Estimates for ideal, clean interfaces

Q: What does ML-r²SCAN+rVV10 give for a ScSi(001)/Ti5Si3(10-10) stack?
A: The work per unit area to separate the interface into two free surfaces is 2.97 J m⁻².